Neural-network predictions for materials that may not exist.

| Compound | Space group | Case | Method | Remark | Result |
|---|---|---|---|---|---|
| tetragonal Ga2SiSe | I-42d | fluorine on the selenium site, Δμ at the growth limit of lowest defect ΔHf | ML-r2SCAN with HSE06 band edges | further charges may be stable | defect formation energy at mid-gap 2.00 eV |
| amorphous Si–Te–S (46 at.% Si, 20 at.% Te and 34 at.% S) | - | - | ML-r2SCAN | a learned potential made the glass | low-frequency dielectric constant 7.7 |
| amorphous La36Sc35N29 at 2.856 g/cm³ | - | - | ML-r2SCAN+rVV10 | a learned potential made the glass | elastic modulus 91 GPa |
| Si(100) contacted by ZrB2, with Ti segregated at the interface | - | - | ML-r2SCAN | - | areal energy density of the interface 1.53 J m⁻² |
| triclinic SnHf7O16 | P1 | - | ML-r2SCAN | - | shear modulus of elasticity 99 GPa |
| InxAl1−xP (x = 0.5)/InxGa1−xAs (x = 0.25) interface (substrate: AlAs0.0625P0.9375(001)) | - | - | ML-HSE06 + spin-orbit coupling | this method failed a lab check | hole barrier from In0.5Al0.5P into In0.25Ga0.75As -0.92 eV |
| Si1−xGex (x = 0.8125)/Si1−xGex (x = 0.84375) interface (substrate: ZnSe(110)) | - | - | ML-HSE06 + spin-orbit coupling | this method failed a lab check | electron barrier from Si0.1875Ge0.8125 into Si0.15625Ge0.84375 0.01 eV |
| AlSb/In0.75Al0.25As on GaSb(110) | - | - | ML-HSE06 + spin-orbit coupling | this method failed a lab check | hole barrier from AlSb into In0.75Al0.25As 0.31 eV |
| ScIn5C5 | Ibca | - | ML-r2SCAN, quasi-harmonic to first order | - | direction-averaged linear expansion coefficient αL(300 K) computed with the r2SCAN functional 10.1 ×10⁻⁶ K⁻¹ |
| K2LiAsS4 | I-4 | (100) surface | ML-r2SCAN | - | ionization potential (IP) 6.02 eV |
| orthorhombic MgZn3As3(010) slab | Imm2 | - | ML-r2SCAN | - | work function Φ 5.07 eV |
| monoclinic Mg2W2O7 | C2/m | - | ML-r2SCAN+U | - | formation energy -2.44 eV per atom |